These calculated values have been blurred a little, so none is exact.

In this work, the (2+/1+) thermodynamic transition level above the valence band edge for a N interstitial adjacent to a Sn dopant on a Hf site (N$_{i}$–Sn$_{Hf}$) in baddeleyite-type HfO$_{2}$ at the approximate DFT (r2SCAN) level is about 0.9 eV.
The conduction band offset ΔE$_{c}$ (positive if lower in ZnSe) that approximate HSE06 + SOC assigns to the ZnSe/Hg$_{0.3125}$Zn$_{0.6875}$S$_{0.5625}$Se$_{0.4375}$ heterojunction, strained to GaAs (110) is about -0.6 eV.
Result for the O–vacancy pair moving on the N sublattice in wurtzite AlN (P6$_{3}$mc, charge state +2) (remark: The guest and the vacancy have formal charges of one sign, so they may repel, and be kept together only by the definition), approximate DFT (r2SCAN) level, highest transition-state energy among solute hops: about 4.31 eV.
For HgI2 on GeBi2Te4, the approximate r2SCAN+rVV10 with HSE06 band edges conduction band offset ΔE$_{c}$ (positive if lower in GeBi$_{2}$Te$_{4}$) is about 0.82 eV.
Evaluating the unrelaxed interfacial separation energy per unit area for amorphous Al$_{2}$O$_{3}$ with a crystalline NbVC$_{2}$ metal gate, with 7 interfacial O atoms per nm² (remark: a learned potential made the glass) with approximate DFT (r2SCAN) gives about 1.98 J/m2.
The approximate PBE0 number for the metastable (2−/3−) thermodynamic transition level above the valence band edge of a missing Y atom (VY) in cubic O$_{3}$Y$_{2}$ (Ia$\bar{3}$) is 2.07 eV.
Question: For a Sr dopant on a Hf site adjacent to a La dopant on a Hf site (SrHf–LaHf) in m-HfO$_{2}$ (remark: the host may rearrange around La_Hf–Sr_Hf(0); the host may rearrange around Sr_Hf(0)), what is the complex binding energy for La$_{Hf}$ (q = 0) + Sr$_{Hf}$ (q = 0) ⇌ (La$_{Hf}$–Sr$_{Hf}$) (q = 0) (isolated defects minus complex) in approximate DFT (r2SCAN)? Answer: 0.74 eV.
Within approximate DFT (r2SCAN), the vacancy formation energy for the Sn–vacancy pair moving on the Ag sublattice in fcc Ag (Fm$\bar{3}$m) comes to about 1.27 eV.
Entry for the amorphous Ti$_{0.50}$(Si,Ge)0.50 contact to Si$_{0.5}$Ge$_{0.5}$ with Ge replaced by B at film site 3 (neighbouring atoms 4 Ti and 3 Si, wide sample 3): approximate r2SCAN (VASP, relaxed) electron Schottky barrier shift Δφ$_{Bn}$ = about -0.10 eV.
Modelling substitutional Be on Ge or Si sites at the Si/Si$_{0.75}$Ge$_{0.25}$(001) heterointerface (1.66×10¹⁴ cm⁻²) (remark: the alloy is an ordered stand-in) with approximate hybrid DFT (HSE06), one finds that the E(solute at interface) − E(solute in bulk Si$_{0.75}$Ge$_{0.25}$) is 0.02 eV.
For the HfTe$_{2}$–monolayer WSe$_{2}$ interface, the unrelaxed separation energy per unit area expected from approximate r2SCAN+rVV10 is 0.74 J/m2.
According to approximate PBE0, the (1+/0) thermodynamic transition level above the valence band edge for a missing O atom adjacent to a N dopant on an O site (VO–NO) in m-O$_{2}$Zr equals 4.32 eV.
Our approximate r2SCAN+rVV10 with HSE06 band edges estimate of the valence band offset ΔE$_{v}$ (positive if lower in Mg$_{3}$P$_{2}$) for orthorhombic Pb$_{3}$O$_{4}$(100)/anti-bixbyite Mg$_{3}$P$_{2}$(110) is -0.91 eV.
Property: impurity transfer energy from bulk GaAs to bulk Al$_{0.5}$Ga$_{0.5}$As; system: Bi in place of As at the interface of Al0.5Ga0.5As on GaAs(001) (1.56×10¹⁴ per cm²); approximate hybrid DFT (HSE06) value: 0.14 eV.
In this work, the complex binding energy for Ga$_{Zr}$ (q = 0) + Sc$_{Zr}$ (q = 0) ⇌ (Ga$_{Zr}$–Sc$_{Zr}$) (q = 0) (isolated defects minus complex) for a Sc dopant on a Zr site adjacent to a Ga dopant on a Zr site (ScZr–GaZr) in m-O$_{2}$Zr (remark: the host may rearrange around Ga_Zr–Sc_Zr(0)) at the approximate hybrid DFT (HSE06) level is 1.50 eV.
Modelling Ge hopping between interstitial positions in fluorite-type CaF$_{2}$ (Fm$\bar{3}$m, charge state +2) (remark: r2SCAN's barrier changed by -0.34 eV from the smaller supercell to the larger, so it may not be converged in the cell's size) with approximate hybrid DFT (HSE06), one finds that the migration barrier for 3D diffusion is 1.61 eV.
In the case of the interface of Si0.5Ge0.5 on Si(001) (remark: the alloy is an ordered stand-in), the valence band offset ΔE$_{v}$ (positive if lower in Si) from approximate DFT (r2SCAN) is 0.5 eV.
As for the interface between RhSb and ZnO(0001) (remark: this method failed its lab check), the Φ$_{Bp}$ with approximate r2SCAN with HSE06 band edges comes out at 2.89 eV.
